Crystal & Symmetry & Case & Method & Surface energy σ [J/m^2] \\
\hline
tetragonal Zn$_{2}$MnCa$_{2}$As$_{2}$O$_{2}$(107) slab & I4/mmm & - & ML-r²SCAN & 0.7 \\
Cr5Se4 & I4/m & (110) surface & ML-r²SCAN & 0.4 \\
orthorhombic TaCsTeO$_{6}$(112) slab & Imma & - & ML-r²SCAN & 1.2 \\
tetragonal Th$_{2}$BiTe$_{3}$(111) slab & P$\bar{4}$m2 & - & ML-r²SCAN+rVV10 & 0.7 \\
hexagonal W$_{4}$Al$_{3}$N$_{8}$(10$\bar{1}$6) slab & P6$_{3}$/mmc & - & ML-r²SCAN & 2.5 \\
SmFe2Si2 & I4/mmm & (102) surface & ML-GGA-PBEsol & 2.0 \\
TiB & P63/m & (10-10) surface & ML-DFT-LDA & 3.3 \\
hexagonal Th$_{5}$CSb$_{3}$(10$\bar{1}$0) slab & P6$_{3}$/mcm & - & ML-r²SCAN & 0.9 \\
tetragonal CdCaTe$_{2}$(001) slab & P4/nbm & - & ML-r²SCAN & 0.3 \\
orthorhombic Au$_{2}$Ru(031) slab & Immm & - & ML-r²SCAN & 1.1 \\
orthorhombic Zr$_{6}$CIn$_{5}$(010) slab & Cmmm & - & ML-r²SCAN & 1.3 \\
Hf23N24 & R-3m & (10-11) surface & ML-r²SCAN+rVV10 & 2.5 \\
tetragonal Mn$_{2}$BaO$_{6}$(210) slab & P4/mmm & - & ML-r²SCAN & 0.4 \\
orthorhombic Hf$_{2}$TaLiN$_{4}$(011) slab & Pnn2 & - & ML-r²SCAN & 2.0 \\
triclinic nickel(II) nitrate(102) slab & P$\bar{1}$ & - & ML-r²SCAN+U+rVV10 & 0.3 \\
orthorhombic In$_{4}$Si$_{5}$Se(010) slab & Cmcm & - & ML-r²SCAN & 0.3 \\